Estimates from a network trained on simulations for real and hypothetical materials (not first-principles results)

When Mg$_{2}$NiIn (space group P4/mmm) is calculated with ML-r2SCAN, the maximum ρλ over the transport axes is 12.4 ×10⁻¹⁶ Ω m². When WV$_{2}$Pt$_{4}$As$_{4}$ (space group Pm) is calculated with ML-r2SCAN, the maximum ρλ over the transport axes is 52 ×10⁻¹⁶ Ω m². When MgGa2CuNi4 (space group P6/mmm) is calculated with ML-r2SCAN, the maximum ρλ over the transport axes is 15.8 ×10⁻¹⁶ Ω m². We ran ML-r2SCAN on Ce2Sb2Cl (space group C2/c) and found that its maximum ρλ over the transport axes is 167 ×10⁻¹⁶ Ω m². We ran ML-r2SCAN on Ca$_{2}$Au$_{3}$Cu$_{4}$Ge (space group P$\bar{4}$m2) and found that its maximum ρλ over the transport axes is 28.7 ×10⁻¹⁶ Ω m². When NiRh$_{5}$Pt$_{4}$ (space group Cmm2) is calculated with ML-r2SCAN, the maximum ρλ over the transport axes is 8.9 ×10⁻¹⁶ Ω m². We ran ML-r2SCAN on BaPd4SbAs2 (space group P4/mmm) and found that its maximum ρλ over the transport axes is 29.5 ×10⁻¹⁶ Ω m². We ran ML-r2SCAN on Sr$_{2}$YPd$_{4}$Ge$_{3}$ (space group P$\bar{4}$m2) and found that its maximum ρλ over the transport axes is 40.2 ×10⁻¹⁶ Ω m². When CaGeTe$_{4}$ (space group P2/m) is calculated with ML-r²SCAN+rVV10, the maximum ρλ over the transport axes is 54 ×10⁻¹⁶ Ω m². We ran ML-r2SCAN on ScRu$_{4}$Ga$_{3}$ (space group P4/mmm) and found that its maximum ρλ over the transport axes is 10.0 ×10⁻¹⁶ Ω m². We ran ML-r2SCAN on Y$_{4}$MgRh$_{3}$O$_{12}$ (space group P$\bar{1}$) and found that its maximum ρλ over the transport axes is 129 ×10⁻¹⁶ Ω m². We ran ML-r2SCAN on Cu$_{3}$MgIr (space group Fmmm) and found that its maximum ρλ over the transport axes is 15.8 ×10⁻¹⁶ Ω m². When Y4MnPd3 (space group Pmm2) is calculated with ML-r2SCAN, the maximum ρλ over the transport axes is 47.7 ×10⁻¹⁶ Ω m². When Ta$_{2}$Pd$_{9}$Ru (space group P4/mmm) is calculated with ML-r2SCAN, the maximum ρλ over the transport axes is 49.2 ×10⁻¹⁶ Ω m². When Mg$_{2}$CuRuSb$_{2}$ (space group Ibam) is calculated with ML-r2SCAN, the maximum ρλ over the transport axes is 31.5 ×10⁻¹⁶ Ω m². When In$_{6}$PdP$_{2}$S$_{3}$ (space group C2/m) is calculated with ML-r2SCAN, the maximum ρλ over the transport axes is 57 ×10⁻¹⁶ Ω m². When LaAu3Ga2 (space group C2/m) is calculated with ML-r2SCAN, the maximum ρλ over the transport axes is 32.0 ×10⁻¹⁶ Ω m². When Y2Ni2Co5Zn (space group P4/mbm) is calculated with ML-r2SCAN, the maximum ρλ over the transport axes is 23.0 ×10⁻¹⁶ Ω m². When CoW4Cr3 (space group Amm2) is calculated with ML-r2SCAN, the maximum ρλ over the transport axes is 17.8 ×10⁻¹⁶ Ω m². We ran ML-r2SCAN on La$_{4}$Rh$_{2}$Zn$_{5}$ (space group P2/m) and found that its maximum ρλ over the transport axes is 23.4 ×10⁻¹⁶ Ω m². When Y$_{3}$FeCo$_{6}$Ga$_{2}$ (space group R$\bar{3}$m) is calculated with ML-r2SCAN, the maximum ρλ over the transport axes is 25.2 ×10⁻¹⁶ Ω m². When Hf$_{11}$N$_{12}$ (space group P$\bar{3}$m1) is calculated with ML-r2SCAN, the maximum ρλ over the transport axes is 29.8 ×10⁻¹⁶ Ω m². We ran ML-r2SCAN on Co$_{5}$Zn$_{2}$AlB$_{2}$ (space group P4/mbm) and found that its maximum ρλ over the transport axes is 26.1 ×10⁻¹⁶ Ω m². When Ca$_{4}$Co$_{2}$NiN$_{5}$ (space group C2/m) is calculated with ML-r2SCAN, the maximum ρλ over the transport axes is 316 ×10⁻¹⁶ Ω m².